Surrogate-model predictions

cubic ZnSe$_{2}$(100) deposited on cubic MgSe$_{2}$(100) by ML-estimated r2SCAN+rVV10 => work of separation 0.8 J/m2
Zr(0001) on a C-terminated ζ-Fe2N-structured W$_{2}$C(110) substrate by ML-estimated r2SCAN+rVV10 (remark: this method has passed no lab check, and failed one on pairs that react) => work of separation 5 J/m2
body-centered cubic Na(111) deposited on trigonal La$_{2}$O$_{2}$S(0001) by ML-estimated r2SCAN+rVV10 (remark: this method failed a lab check: work of separation) => work of separation 0.4 J/m2
hexagonal Hf$_{5}$Si$_{3}$(10$\bar{1}$0) deposited on hexagonal Sm(0001) by ML-estimated r2SCAN+rVV10 => work of separation 2.9 J/m2
Pm-3m FeNi3(110) on Pnma Ni2Si(100) by ML-estimated r2SCAN+rVV10 => work of separation 4.7 J/m2
orthorhombic Ag$_{3}$AsS$_{4}$(010) deposited on rhombohedral RbLuS$_{2}$(0001) by ML-estimated r2SCAN+rVV10 => work of separation 0.4 J/m2
Ca(001) on a Zr-terminated 211 MAX-structured Zr$_{2}$SnC(0001) substrate by ML-estimated r2SCAN+rVV10 (remark: this method has passed no lab check, and failed one on pairs that react) => work of separation 1.8 J/m2
hexagonal La(0001) deposited on cubic TaIr$_{3}$(100) by ML-estimated r2SCAN+rVV10 => work of separation 4.2 J/m2
tetragonal SrWO$_{4}$(101) deposited on monoclinic BiO$_{2}$(111) by ML-estimated r2SCAN+rVV10 => work of separation 0.7 J/m2
FeB-type ZrGe(001) deposited on orthorhombic GeSe(001) by ML-estimated r2SCAN+rVV10 (remark: this method failed a lab check: work of separation) => work of separation 1 J/m2
cubic Si(100) deposited on cubic Mg$_{2}$Ge(111) by ML-estimated r2SCAN+rVV10 => work of separation 1.3 J/m2
monoclinic Nb$_{2}$O$_{5}$(001) deposited on zircon GdVO$_{4}$(100) by ML-estimated r2SCAN+rVV10 => work of separation 1.3 J/m2
R-3m AgScO2(01-12) on I4/mmm Ba2SnO4(001) by ML-estimated r2SCAN+rVV10 => work of separation 0.7 J/m2
Pnma Ir2Si(010) on Fm-3m PbS(110) by ML-estimated r2SCAN+rVV10 (remark: this method failed a lab check: work of separation) => work of separation 1.6 J/m2
cubic PdCu$_{3}$(110) deposited on rutile-type IrO$_{2}$(100) by ML-estimated r2SCAN+rVV10 => work of separation 2.4 J/m2
I4/mcm Pt3Ge(101) on P-6m2 WC(10-10) by ML-estimated r2SCAN+rVV10 => work of separation 3.5 J/m2